Estimates, from a fitted model

Columns: ML-estimated highest zone-centre phonon frequency [cm⁻¹]; ML-estimated microhardness [GPa]; ML-estimated Debye temperature [K]
Zr2In2S7, 377 2.7 256
LiCdSb, 231 2.1 241
FeGe2HoO7, 888 8 460
AlAuC2, 1289 8 342
NiTaSe3, 279 3.2 204
Y4MnGe6S14, 378 2.5 290
KAlCo, 390 2.3 213
Hf(VS4)2, 558 2.8 253
TbOF, 495 6.1 405
MoN2, 962 24 745
Rb3.92K0.08HgP2, 341 1.1 144
NaAg(CO)2, 1726 2.2 267
La2Li0.76Cu0.24O4, 671 6.6 381
Cs2Zn3Se4, 247 1.3 183
CaNi0.83Sb0.17O3, 692 10 523
NaZr6W3NO21, 975 9 447
Gd2Ta2Fe2Mo4O21, 921 6.6 380
PrAl3(NO3)4, 1374 3.7 413
CuBrNO3, 1483 1.4 193
CaSiAs2, 434 5.3 274
InPdP, 287 3.7 243
Eu2Al2CdAs2S12, 489 2.4 249
Cs2ReH9, 1973 1.1 161
H4BaGe3O9, 2165 3.8 358